Estimates, from a fitted model

Columns: ML-estimated bandgap [electron volts]; ML-estimated melting temperature T_m [K]; ML-estimated Young's modulus [GPa]
Ga<sub>0.95</sub>Cr<sub>0.05</sub>HO<sub>2</sub> 4.09 1300 162
CsNd0.8Sm0.2P2O6 6.02 1400 64
Ge<sub>4</sub>P<sub>4</sub>Ru 1.46 1200 173
HN<sub>5</sub> 4.78 260 14.6
ZnTiMgBaO<sub>5</sub> 3.72 1700 154
Cs<sub>4</sub>HgSe<sub>3.94</sub>S<sub>0.06</sub>HO<sub>0.5</sub> 1.77 740 17.4
SnBaCuS<sub>4</sub> 1.88 1100 49.8
CuSbPbS1.62Se1.38 1.04 850 45.7